Surrogate-model predictions

## SiC, Cd_Si with a neighbouring V_Si carrying total charge -2, 4H
ML-r2SCAN results
hopping barrier for long-range diffusion: 3.52 eV

## CdTe (space group F-43m), Sc_Cd–V_Cd complex, q = -1, zinc-blende
surrogate r2SCAN results
rate-limiting migration barrier: 1.19 eV